Neural-network predictions for materials that may not exist (not first-principles results).

amorphous HfZrYON (16.6 at.% Hf, 11.4 at.% Zr, 8.9 at.% Y, 50.5 at.% O and 12.6 at.% N); ML-r2SCAN with HSE06's shift (remark: a learned potential made the glass; this method failed a lab check); predicted optical band gap (Tauc): 3.77 eV
amorphous tin aluminum silicon gallium oxide (Al/(Sn+Al+Si+Ga) = 0.19, Si/(Sn+Al+Si+Ga) = 0.13, Ga/(Sn+Al+Si+Ga) = 0.07); ML-r2SCAN with HSE06's shift (remark: a learned potential made the glass; this method failed a lab check); predicted optical band gap (Tauc): 2.88 eV
amorphous phosphorus niobium zirconium oxide (Nb/(P+Nb+Zr) = 0.36, Zr/(P+Nb+Zr) = 0.17); ML-r2SCAN with HSE06's shift (remark: a learned potential made the glass; this method failed a lab check); predicted optical band gap (Tauc): 4.41 eV
amorphous phosphorus gallium oxide (Ga/(P+Ga) = 0.31); ML-r2SCAN with HSE06's shift (remark: a learned potential made the glass; this method failed a lab check); predicted optical band gap (Tauc): 6.17 eV
amorphous boron zinc magnesium oxide (Zn/(B+Zn+Mg) = 0.19, Mg/(B+Zn+Mg) = 0.17); ML-r2SCAN with HSE06's shift (remark: a learned potential made the glass; this method failed a lab check); predicted optical band gap (Tauc): 5.54 eV
amorphous Si93Bi7 oxide; ML-r2SCAN with HSE06's shift (remark: a learned potential made the glass; this method failed a lab check); predicted optical band gap (Tauc): 5.84 eV
amorphous Sb-Te-Ca-Sn (35 at.% Te, 13 at.% Ca and 7 at.% Sn, balance Sb); ML-r2SCAN with HSE06's shift (remark: a learned potential made the glass; this method failed a lab check); predicted optical band gap (Tauc): 0.62 eV
amorphous La55Hf36Bi9 oxide; ML-r2SCAN with HSE06's shift (remark: a learned potential made the glass; this method failed a lab check); predicted optical band gap (Tauc): 4.29 eV
amorphous Sn53In22Hf19Zn6 oxide; ML-r2SCAN with HSE06's shift (remark: a learned potential made the glass; this method failed a lab check); predicted optical band gap (Tauc): 2.75 eV
amorphous hafnium tantalum germanium oxide (Ta/(Hf+Ta+Ge) = 0.21, Ge/(Hf+Ta+Ge) = 0.08); ML-r2SCAN with HSE06's shift (remark: a learned potential made the glass; this method failed a lab check); predicted optical band gap (Tauc): 5.02 eV
amorphous SiSrON (36.2 at.% Si, 1.9 at.% Sr, 37.1 at.% O and 24.8 at.% N); ML-r2SCAN with HSE06's shift (remark: a learned potential made the glass; this method failed a lab check); predicted optical band gap (Tauc): 5.24 eV
amorphous Ti75Hf17Bi8 oxide; ML-r2SCAN with HSE06's shift (remark: a learned potential made the glass; this method failed a lab check); predicted optical band gap (Tauc): 3.95 eV
amorphous S-Te-Ba-Sb (22 at.% Te, 16 at.% Ba and 8 at.% Sb, balance S); ML-r2SCAN with HSE06's shift (remark: a learned potential made the glass; this method failed a lab check); predicted optical band gap (Tauc): 1.42 eV
amorphous silicon calcium boron oxide (Ca/(Si+Ca+B) = 0.26, B/(Si+Ca+B) = 0.24); ML-r2SCAN with HSE06's shift (remark: a learned potential made the glass; this method failed a lab check); predicted optical band gap (Tauc): 6.83 eV
amorphous Al88Ge12 oxide; ML-r2SCAN with HSE06's shift (remark: a learned potential made the glass; this method failed a lab check); predicted optical band gap (Tauc): 4.96 eV
amorphous Ga57K34Na9 oxide; ML-r2SCAN with HSE06's shift (remark: a learned potential made the glass; this method failed a lab check); predicted optical band gap (Tauc): 3.51 eV